- C19H15BrO3 in P-1: ML-r²SCAN modulus of rigidity 4.55 GPa
- InGa3Si5 in P1: ML-r²SCAN+rVV10 modulus of rigidity 53 GPa
- CuMg14MnO16 in Pmmm: ML-r²SCAN+U modulus of rigidity 116 GPa
- Ba2Mn2Bi2S in I4/mmm: ML-r²SCAN+rVV10 modulus of rigidity 24.8 GPa
- Sc3Ni2Se3 in Cmcm: ML-GGA-PBEsol modulus of rigidity 46.0 GPa
- KCuTe2 in I-42d: ML-r²SCAN modulus of rigidity 8.3 GPa
- La3Ag3Sn8 in Immm: ML-r²SCAN modulus of rigidity 25.0 GPa
- MnPS in P4/nmm: ML-r²SCAN modulus of rigidity 52 GPa